Surrogate-model predictions

monoclinic HfO2 in P21/c, La on Hf's site next to P on O's site | surrogate HSE06 | neutral-state association energy 2.69 eV
alpha-Al2O3, complex of fluorine on the oxygen site and a carbon interstitial | ML-HSE06 (remark: shallow levels aren't counted) | depth of the +5/+3 level below the CBM 6.49 eV
monoclinic ZrO2, +2 state of Ba in interstitial configuration | estimated r2SCAN | migration barrier 2.29 eV
α-quartz SiO2, substitutional Te on the O sublattice paired with an O atom at an interstitial site | surrogate HSE06 | neutral binding energy 2.91 eV
4H-SiC, Mn substituting for Si immediately neighbouring the Mg_Si substitutional defect | surrogate HSE06 | neutral-state association energy 1.07 eV
HfZrO4 in Pc, Si on the Zr site next to interstitial Fe, an ordered alloy | estimated HSE06 | binding energy with pair and constituents neutral 0.91 eV
wurtzite AlN, Mg_Al substitution paired with Mn on the Al site | ML-HSE06 (remark: shallow levels aren't counted) | -1/-2 thermodynamic level below the CBM 2.58 eV
rutile GeO2, Be on Ge's site next to a vacancy of O | surrogate HSE06 | binding energy at E_F = the conduction band's bottom 0.78 eV
hexagonal BN, La_B substitution paired with a B vacancy | ML-HSE06 (remark: shallow levels aren't counted) | transition level above valence band (-2/-3) 5.19 eV
silicon, Pd_Si-Pd_Si complex | ML-predicted HSE06 (remark: shallow levels aren't counted) | 0/-1 level below the conduction band minimum 0.26 eV
beta-Ga2O3, Sn occupying one Ga site and N on the O sublattice side by side | ML-HSE06 (remark: shallow levels aren't counted) | location of ε(+1/0) above the valence band edge 1.69 eV